Learned estimates of DFT results for known or invented materials (not calculations).

ML-r²SCAN+rVV10 run on BiCuSiSe4 in I-4, no. 82, neutral V_Cu defect, Cu-rich limit finished: formation energy E_f = 0.5 eV
ML-r²SCAN run on amorphous SiO2/HfO2 interface modified by an oxide layer of 75 at.% Y and 25 at.% Ta on a cation basis (remark: a learned potential made the glass; this method failed a lab check; the HfO2 is largely crystalline) finished: ΔVt = -0.28 V
ML-r²SCAN+rVV10 with HSE06 band edges run on orthorhombic perovskite-type SrHfO3(001)/AgMg(110) interface finished: Schottky barrier to the conduction band = 1.6 eV
ML-r²SCAN with HSE06's shift run on non-crystalline Zr0.95Te0.05Ox (remark: a learned potential made the glass; this method failed a lab check) finished: estimated Tauc gap = 4.7 eV
ML-r²SCAN+rVV10 run on rhombohedral InSe(0001) covered by Nd(0001) (remark: this method failed a lab check) finished: work of separation = 2.0 J/m²
ML-r²SCAN run on Rh2Zn3 in I4/mmm finished: r2SCAN plasma frequency = 5.3 eV
ML-r²SCAN+rVV10 run on amorphous Si49C30Ge14Ca7 oxynitride with 29% N (remark: a learned potential made the glass) finished: E_form = -2.0 eV/atom
ML-r²SCAN run on Ru4Mn2BaO11 in P63mc, no. 186 finished: estimated Eg = 0.0 eV
ML-r²SCAN+rVV10 with HSE06 band edges run on Ga(010)/1L phosphorene junction (remark: this method failed a lab check) finished: Schottky barrier to the conduction band = 0.6 eV
ML-r²SCAN+rVV10 run on Sr4As2O(001) covered by SrGeO3(10-1) (remark: this method failed a lab check) finished: work of separation = 0.8 J/m²
ML-r²SCAN+rVV10 with HSE06 band edges run on film of Er2O2Se(0001) on cubic ZrO2(110) (remark: 4f levels left out) finished: valence band offset Ev(film) − Ev(substrate) = 2.2 eV
an ML model of a dielectric-dependent hybrid + spin-orbit coupling run on SrTiO3/LaScxY1−xO3 (x = 0.75) on NdGaO3(001) (remark: this method failed a lab check) finished: valence band offset Ev(first layer) − Ev(second layer) = 0.1 eV
an ML model of the study of a defect (r²SCAN, against HSE06's band edges) run on orthorhombic Zr3N4, Mn_Zr defect (remark: further charges may be stable) finished: energy of formation of the defect with the Fermi energy at the gap centre, in the growth limit that favours it = 1.9 eV
ML-r²SCAN run on CaBaCsH3S in I4mm, no. 107, (213)-oriented surface finished: ΔE_H* (r2SCAN) = 0.4 eV
ML-r²SCAN run on Cu2WMoO8 in P-1 finished: electronic contribution to the dielectric constant from r2SCAN = 5.8
ML-r²SCAN with HSE06's shift run on amorphous Sr47Ta27Zr26 oxide (remark: a learned potential made the glass; this method failed a lab check) finished: estimated Tauc gap = 5.2 eV
ML-r²SCAN run on BaHgHf2O6 in P321, no. 150, (10-12)-oriented surface, from the bulk band edges finished: ionization energy = 6.1 eV
ML-r²SCAN+U run on ScTiVNi4O10 in R-3 finished: estimated Eg = 1.7 eV
ML-r²SCAN+rVV10 run on In2O3(0001) (corundum type)/Na(110) interface (remark: this method failed a lab check) finished: work of separation = 1.7 J/m²
ML-r²SCAN+U run on VSr2O3 in Immm, no. 71 finished: valence-band hole effective mass = 5 m₀
ML-r²SCAN run on CsBiMgSe3 in P21/m finished: estimated Eg = 2.0 eV
ML-r²SCAN+U, with HSE06's ε∞ run on Pt2NiMgO6 in I41md, no. 109 finished: low-frequency dielectric constant = 10
ML-PBEsol run on Co13La in Fm-3c, no. 226 finished: ρ(300 K) = 19 uOhm cm
ML-r²SCAN+rVV10 run on Fm-3m Na2Te(111) on P21/c ZrO2(110) (remark: this method failed a lab check) finished: work of separation = 0.7 J/m²
ML-r²SCAN+rVV10 run on RaBiSe2F in P4/nmm finished: ΔEf = -2.0 eV/atom
ML-r²SCAN run on AlSrAsPo in Fmmm, no. 69 finished: electronic contribution to the dielectric constant from r2SCAN = 9
ML-r²SCAN run on AuNi6Mo in P4/mmm, no. 123 finished: ρ(300 K) = 23 uOhm cm
ML-r²SCAN run on PdBi2 on ZnO(000-1) finished: interfacial energy = 1.1 J/m²
ML-r²SCAN run on Ta2Mg3Th2HfN9 in Cmcm, no. 63 finished: estimated Eg = 0.0 eV
ML-r²SCAN run on LiMn2Zn8 in P21/c finished: bulk modulus B0 = 77 GPa
ML-r²SCAN+rVV10 run on rutile-type OsO2(110)/Ba(110) interface (remark: this method failed a lab check) finished: work of separation = 3.2 J/m²
ML-DD-RSH-CAM run on Mg3Ti2Ag3H3CO12 in Pmn21, no. 31, Ag_Mg defect (remark: further charges may be stable) finished: (0/1-) acceptor level above the valence band = 2.0 eV